These calculated values have been blurred a little, so none is exact

The Hf-Ta pair (Hf_Zr–Ta_Zr) in baddeleyite (ZrO2) was studied in approximate HSE06, where its binding energy (positive if they attract) (Hf_Zr(0) + Ta_Zr(0) → Hf_Zr–Ta_Zr(0)) equals -0.21 eV. Within approximate HSE06, the Mg-N pair (Mg_Hf–N_O) in o-HfO2 (Pca2_1) (remark: Mg_Hf–N_O(-1) has rearranged away from the named sites; the host may rearrange around Mg_Hf–N_O(-1)) is found to have a transition level below conduction band (-1/-3) of 3.75 eV. Within approximate HSE06, the N-vacancy pair (N_O–V_Zn) in InGaZnO4 (P2/m) (alloy with ordered site occupancy) (remark: the host may rearrange around N_O–v_Zn(0); N_O–v_Zn can rearrange into a lower defect; the host may rearrange around v_Zn(0)) is found to have a binding energy (positive if they attract) (between neutral defects) of 2.49 eV. Within approximate HSE06, the Al-Sr pair (Al_La–Sr_La) in hexagonal La2O3 (P-3m1) is found to have a binding energy (positive if they attract) (between neutral defects) of 0.56 eV. Within approximate HSE06, the Ga-O pair (Ga_As–O_As) in cubic GaAs is found to have a transition level below conduction band (0/-1) of 1.16 eV. S on O's site next to interstitial Ga in β-Ga2O3 (C2/m) was studied in approximate HSE06, where its binding energy (positive if they attract) (between neutral defects) equals 0.48 eV. Within approximate r2SCAN, interstitial As (As_i) diffusion in GeO2 (P4_2/mnm) (rutile, net charge +5) is found to have a migration barrier (along [1 0 0]) of 1.28 eV. Within approximate HSE06, the Ga-vacancy pair (Ga_Cd–V_Te) in zinc-blende CdTe is found to have a binding energy (positive if they attract) (Ga_Cd(+1) + v_Te(0) + 2 e⁻ → Ga_Cd–v_Te(-1)) of 0.93 eV. Within approximate HSE06, the C-Si pair (C_O–Si_Al) in α-Al2O3 (remark: the host may rearrange around C_O–Si_Al(+7); C_O–Si_Al(+7) may not be converged; C_O(+6) may not be converged) is found to have a binding energy (positive if they attract) (C_O(+6) + Si_Al(+1) → C_O–Si_Al(+7)) of -2.16 eV. Within approximate HSE06, the Al-N pair (Al_Zr–N_O) in HfZrO4 (Pc) (alloy with ordered site occupancy) is found to have a binding energy (positive if they attract) (Al_Zr(-1) + N_O(+2) → Al_Zr–N_O(+1)) of 1.49 eV. The C-Sn pair (C_O–Sn_Si) in alpha-quartz SiO2 was studied in approximate HSE06 (remark: C_O–Sn_Si(-2) has rearranged away from the named sites), where its transition level above valence band (-1/-2) equals 5.73 eV. Diffusion of Si-site As via Si vacancies in Si (Fd-3m) (diamond-cubic, singly negative, unpaired electrons: 2) was studied in approximate HSE06 (remark: If the spin changes on the way, to 0 unpaired electrons, the barrier in r2SCAN could be as low as 1.15 eV; If the spin changes on the way, to 0 unpaired electrons, the barrier in HSE06 could be as low as 1.19 eV), where its migration barrier (in all three dimensions) equals 1.35 eV. The F-Sc pair (F_C–Sc_Si) in 4H-SiC was studied in approximate HSE06, where its binding energy (positive if they attract) (F_C(+1) + Sc_Si(-1) → F_C–Sc_Si(0)) equals 2.15 eV. Within approximate HSE06, the vacancy-H pair (V_La–H_i) in rhombohedral LaAlO3 (remark: the host may rearrange around v_La–H_i(+2); a lower state of v_La–H_i(+2) may be missing; the host may rearrange around v_La–H_i(+1)) is found to have a transition level above valence band (+2/+1) of 0.05 eV. The Al-H pair (Al_C–H_i) in diamond (C) was studied in approximate HSE06, where its binding energy (positive if they attract) (Fermi level at the valence band's top) equals 1.65 eV.